ML-r2SCAN+rVV10 with HSE06 band edges predicts that the NaTlO2(10-14)/SnO(001) heterojunction has a ΔE_v (NaTlO2 relative to SnO) of -1.5 eV.
ML-r2SCAN predicts that an amorphous SiO2–HfO2 dielectric stack incorporating a layer of Sm–Bi–O with cation fractions of 75% Sm and 25% Bi (remark: a learned potential made the glass; this method failed a lab check; the HfO2 is largely crystalline) has a ΔV_T of -0.60 V.
ML-r2SCAN gives cubic Mg4 Ni5 Sn4 in No. 215 a bulk modulus B_0 of 94 GPa.
ML-r2SCAN+rVV10 predicts that a film of Ba2ZnAs2(010) on AlInP2(112) [zincblende (110)] (remark: this method failed a lab check) has a W_sep of 0.7 J m-2.
ML-r2SCAN gives tetragonal Cu4 In1 Y5 in No. 123 a G of 35 GPa.
ML-r2SCAN+rVV10 gives tetragonal Li2 Ti6 Zn1 in No. 139 a formation enthalpy of 0.1 eV atom⁻¹.
ML-r2SCAN predicts that Hf5Si3 on an AlN(10-10) substrate has a specific interfacial energy of 2.1 J m-2.
ML-r2SCAN with hybrid band edges gives the amorphous TaN0.24O2.14/SiGe interface (remark: a learned potential made the glass; this method failed a lab check) an electron injection barrier of 0.8 eV.
ML-r2SCAN predicts that monoclinic Mg1 O8 Rh2 Sr1 in No. 13 has an effective mass of holes of 4 m₀.
ML-r2SCAN gives Eu on a N-terminated diamond(001) substrate a specific interfacial energy of 1.0 J m-2.
ML-r2SCAN gives monoclinic B5 Ba9 N15 Ra6 in No. 11 (evaluated at temperature T = 300 K) a phonon thermal conductivity of the isotopically pure crystal of 0.7 W/(m·K).
ML-r2SCAN gives tetragonal Ag3 Au1 Rh4 in No. 123 an estimated bandgap of 0.0 eV.
ML-r2SCAN gives MnScO3 in Cc a high-frequency dielectric constant of 6.2.
ML-r2SCAN gives a (102)-oriented surface of orthorhombic As1 In1 N4 Zn2 in No. 31 a surface energy of 1.4 J m-2.
ML-HSE06 gives FrPd2F5 in Imma a high-frequency dielectric constant of 2.9.
ML-r2SCAN+rVV10 gives monoclinic Ca1 Cd2 Rb2 S4 in No. 12 an effective mass of holes of 1.3 m₀.
ML-HSE06 on a learned potential's paths predicts that Ca migration by the vacancy mechanism in CaMoO4 in P-1 (charge: 2, path: the easiest) has an activation barrier for hopping of 1.5 eV.
ML-r2SCAN predicts that non-crystalline Si0.53Sc0.26Al0.21O1.765 (remark: a learned potential made the glass) has an energy of formation per atom of -3.1 eV atom⁻¹.
ML-r2SCAN+rVV10 gives orthorhombic As1 Ba1 Ca1 Mg1 Sb1 in No. 36 an average electron effective mass of 0.4 m₀.
ML-r2SCAN gives Ag8Ca2Ga in C2/m a plasma energy ħω_p (r2SCAN) of 5.0 eV.
ML-HSE06 + spin-orbit coupling predicts that GaAs0.9375Sb0.0625/Al0.875Ga0.125As0.75Sb0.25 on In0.25Al0.75As(001) (remark: this method failed a lab check) has a ΔE_c (Al0.875Ga0.125As0.75Sb0.25 relative to GaAs0.9375Sb0.0625) of 0.4 eV.
ML-r2SCAN+rVV10 predicts that non-crystalline Ga21S71Sb8 (remark: a learned potential made the glass) has a Young's modulus of elasticity of 23 GPa.
ML-r2SCAN with hybrid band edges predicts that the amorphous Al2Ba2O5/InGaAs2 interface (remark: a learned potential made the glass; this method failed a lab check) has an electron injection barrier of 2.7 eV.
ML-r2SCAN+rVV10 gives a film of RuAl(100) on MgBr2(0001), lattice match 2 (remark: this method failed a lab check) a W_sep of 0.5 J m-2.